{"compound": "tetragonal Ge₂MnScY", "space_group": "#119", "method": "ML-r2SCAN meta-GGA", "hyperbolic bandwidth [eV]": 0.00}